Estimates, from a fitted model

Columns: ML-estimated fundamental gap [eV]; ML-estimated volume modulus [GPa]; ML-estimated thermal conductivity [W/(m K)]; ML-estimated formation enthalpy [eV/atom]; ML-estimated average atomic volume [Å³]
La1.9Pr0.1Ni2Se2O3: 0.98, 87, 2.40, -2.19, 16.35
K13Mn3Sb9Sn2: 0.74, 19.7, 1.03, -0.47, 36.2
lanthanum strontium phosphide LaSr3P3 [P63/mmc]: 1.18, 49.7, 1.42, -1.39, 28.0
NaInS1.8Se0.2 [R-3m]: 2.81, 48.4, 1.45, -1.07, 21.2
In3K3S20Si7: 3.15, 25.0, 1.15, -0.99, 23.9
strontium cerium copper sulfide SrCeCuS3: 1.89, 58, 1.22, -1.95, 22.8
AsCd3ClS4: 2.57, 38.0, 0.83, -0.65, 23.5
Bi3ClO11S2: 3.86, 64, 1.14, -1.41, 14.37
AsCsS3Sn: 2.26, 15.4, 0.69, -0.71, 30.3
Ho2Se3: 2.01, 60, 1.98, -2.10, 27.1
Mo0.06Si0.94S2: 2.42, 18.9, 4.96, -0.82, 24.0
Br2Cl2HgRb2: 3.34, 13.6, 0.497, -1.56, 34.5
ZrSe1.87O0.13: 1.09, 37.2, 4.25, -1.61, 24.3
lead silver selenide Pb0.8Ag0.2Se: 0.40, 49.9, 0.58, -0.41, 27.3
Cu6H12C6O24: 3.56, 38.8, 2.90, -1.17, 9.53
AlSiTe3: 1.50, 32.1, 1.24, -0.37, 29.3
AsHg3IO4: 2.63, 48.4, 0.88, -0.80, 18.85
NiB2(OP)2: 1.37, 132, 9.7, -1.30, 10.87
zinc arsenide Zn2As3: 1.06, 64, 2.14, -0.22, 21.1
indium iron telluride In1.38Fe0.62Te3: 0.78, 28.7, 1.56, -0.33, 32.2
CsGeO4Y: 5.38, 72, 2.16, -2.78, 17.25
neodymium gallium aluminum oxide NdGa0.94Al0.06O3: 4.81, 182, 5.0, -3.11, 11.55
CuO8Te2Zn: 2.60, 129, 5.3, -1.21, 11.50
MnBi0.11Sb1.89Te4: 0.17, 29.7, 1.13, -0.25, 30.4
cesium rubidium thallium chloride Cs0.98Rb0.02Tl0.9Cl3: 2.47, 17.6, 0.488, -1.53, 33.3
C4.95Ni0.05H7: 3.27, 9.7, 3.59, -0.03, 8.50
silver aluminum gallium oxide AgAl0.4Ga0.6O2: 2.68, 172, 5.5, -1.77, 11.78
KTi0.42W1.58O6: 3.33, 75, 1.61, -2.43, 14.24
CdLaOP: 1.97, 86, 3.43, -1.99, 19.93
Ge0.95Si0.05C: 2.51, 191, 173, 0.14, 12.03
magnesium bismuth lutetium oxide MgBi1.5Lu0.5O6: 2.20, 147, 4.28, -1.81, 12.33
Al2GePbSe6: 2.03, 31.7, 0.71, -0.71, 25.8